Rough figures, taken from calculations and perturbed at random

With approximate HSE06 hybrid DFT, we obtain for Al on Ge's site next to In on Ge's site in diamond-cubic Ge in Fd-3m a (0/-) CTL below the CBM of 1.07 eV.